# Surrogate-model predictions

crystal  space group  case  functional  remark  ionization energy [eV]
(01-12) CuAlO₃ surface  R-3  from the bulk band edges  ML-HSE06  -  7.62
LiRhO2  R-3m  (01-12) surface, from the bulk band edges  ML-HSE06  -  5.37
(100) ZrSn₃O₈ surface  P-42₁m  from the bulk band edges  ML-r2SCAN+U  -  8.25
(100) MgAl₂Te₄ surface  Pmm2  from the bulk band edges  ML-r2SCAN+rVV10  -  5.29
(100) FeB₂ surface  Cmce  from the bulk band edges  ML-r²SCAN  -  5.23
(110) AlB₄O₆N surface  F-43m  from the bulk band edges  ML-r²SCAN  -  7.90
(10-11) RbTbO₂ surface  R-3m  from the bulk band edges  ML-HSE06  4f levels left out  3.91
(1-11) Ca₃Nb₃As₆P₄ surface  P-1  from the bulk band edges  ML-r²SCAN  -  4.46
(010) Tl₂Cu(SeO₄)₂·6H₂O Tutton's salt surface  -  from the bulk band edges  ML-r²SCAN  -  6.16
(001) As₂S₃ surface  P-1  from the bulk band edges  ML-HSE06  -  6.08
(110) In₃Ga₅O₁₂ surface  Cm  from the bulk band edges  ML-HSE06  -  7.78
(20-1) FeCr₂Se₄ surface  C2/m  from the bulk band edges  ML-HSE06  -  5.61
(010) Na₄Mg₃H₁₀ surface  Cmce  from the bulk band edges  ML-HSE06  -  5.28
(100) Mg₂GeO₄ surface  Pnma  from the bulk band edges  ML-HSE06  -  6.81
TlCrP2O7  I23  (100) surface, from the bulk band edges  ML-r2SCAN+U  -  7.22
(100) C₁₂H₁₅O₂S₄Sb surface  P-1  from the bulk band edges  ML-HSE06  -  5.59
(10-14) HfAs₂S₂ surface  R-3m  from the bulk band edges  ML-r2SCAN+rVV10  -  5.17
(211) P₂O₅ surface  P4₁2₁2  from the bulk band edges  ML-HSE06  -  11.09
Li2CdSnS4  Pmn21  (010) surface, from the bulk band edges  ML-HSE06  -  6.77
(0001) LiBa₂AgP₂ surface  P-6m2  from the bulk band edges  ML-HSE06  -  1.72
(110) MgGeO₃ surface  C2/c  from the bulk band edges  ML-HSE06  -  8.13
Au4BrCl3  Cmm2  (221) surface, from the bulk band edges  ML-r2SCAN+rVV10  -  6.13
(110) Mg₄Zn₂Te₃W₂S₇ surface  P-4  from the bulk band edges  ML-r²SCAN  -  5.00
(201) La₄N₂O₂S surface  C2/m  from the bulk band edges  ML-r²SCAN  -  3.71